* V2TiO6 (C2, monoclinic): ML-r2SCAN+U estimated band gap 0.73 eV
* Na2WTeO7 (P321): ML-r²SCAN ε(0) 10.8
* MgPNS2 (Pna21): ML-r²SCAN ε(0) 6.9
* amorphous Cu86Ti9Hf5 oxide: ML-r²SCAN (remark: a learned potential made the glass) static relative permittivity 15.6
* KU2(PO4)3 (R-3c), neutral O vacancy, O-rich: ML-r2SCAN+U defect formation enthalpy ΔHf 5.14 eV
* rubidium selenide (110) (Fm-3m) covered by hafnium oxide (110) (Fm-3m): ML-r2SCAN+rVV10 (remark: this method failed a lab check) work of separation 0.92 J m-2
* MnCdNi5 (P4/mmm, tetragonal), (001) slab: an ML model of the study of adsorption in HSE06 (starting from r2SCAN's structures) sulfur adsorption energy calculated with the HSE06 hybrid functional -2.13 eV
* YCa2In6 (P6/mmm): ML-r²SCAN plasma frequency ωp 4.71 eV
* (Al2O3)0.307(SiO2)0.54(Y2O3)0.102(La2O3)0.051 glass: ML-r²SCAN (remark: a learned potential made the glass) energy of formation -3.20 eV/atom
* Sn5Pb2O14 (P42/mnm, tetragonal), (100) slab, from the bulk band edges: ML-r²SCAN ionization energy 8.08 eV
* Ta0.72Si0.24Ti0.04O2.023N0.225 glass: ML-HSE (remark: a learned potential made the glass) estimated band gap including tail states 3.95 eV
* Zn2SSe (P-4m2), Zn vacancy: ML-r2SCAN+rVV10 with HSE06 band edges (remark: further charges may be stable) E(0/−) - E_VBM 0.71 eV